Q: What does ML-r2SCAN give for KAg2VO4 (I-4, #82)?
A: The effective mass of holes is 1.95 m_0.

Task: estimate the ML-r2SCAN with HSE06's shift result for amorphous Si54Al46 oxynitride with 33% N (remark: a learned potential made the glass; this method failed a lab check).
Answer: estimated Tauc band gap 5.38 eV

Task: estimate the ML-r2SCAN result for Mg2Ga12Sn29 (Pm, #6).
Answer: B0 45.7 GPa

Task: estimate the ML-r2SCAN on a learned potential's paths result for O migration by the vacancy mechanism in DyGaO3 (Pnma) (charge: -2, path: the easiest).
Answer: activation barrier for hopping 0.58 eV